Surrogate-model predictions

Crystal & Symmetry & Case & Theory & Migration barrier [eV] \\
\hline
zinc-blende cadmium telluride & - & diffusion of interstitial Pt, q = 0 & estimated r2SCAN & 0.64 \\
bixbyite scandium oxide & - & diffusion of interstitial As, q = +5 & ML-estimated r2SCAN & 2.14 \\
rhombohedral yttrium oxyfluoride & - & Ca–vacancy pair moving on the Y sublattice, q = -4 & estimated r2SCAN & 2.86 \\
anatase titanium dioxide & - & diffusion of interstitial Bi, q = +3 & ML-predicted HSE06 & 1.54 \\
rhombohedral lanthanum aluminate & - & diffusion of interstitial Cr, q = +2 & surrogate r2SCAN & 1.54 \\
3C-silicon carbide & - & diffusion of interstitial N, q = -1 & ML-estimated HSE06 & 2.42 \\
hexagonal lanthanum oxide & - & diffusion of interstitial Ag, q = +2 & ML-predicted r2SCAN & 1.08 \\
AlAs & F-43m & Bi migration by the interstitial mechanism, zinc-blende, charge +3 & ML-predicted r2SCAN & 1.58 \\
diamond-cubic germanium & - & diffusion of interstitial Ta, q = 0 & surrogate r2SCAN & 1.78 \\
wurtzite beryllium oxide & - & diffusion of interstitial Au, q = -1 & ML-predicted r2SCAN & 1.04 \\
α-quartz germanium dioxide & - & diffusion of interstitial Fe, q = +1 & ML-r2SCAN & 0.25 \\
monoclinic zirconia & - & diffusion of interstitial Cr, q = +1 & estimated r2SCAN & 2.63 \\
rhombohedral lithium tantalate & - & diffusion of interstitial Sb, q = -1 & ML-predicted r2SCAN & 0.85 \\
wurtzite zinc oxide & - & diffusion of interstitial Si, q = +2 & ML-predicted r2SCAN & 1.03 \\
Ta & Im-3m & Se migration by the vacancy mechanism, bcc, on Ta's site, paired with a vacancy of Ta & ML-predicted r2SCAN & 1.1 \\
zinc-blende gallium antimonide & - & Ca–vacancy pair moving on the Ga sublattice, q = -2 & ML-r2SCAN & 2.05 \\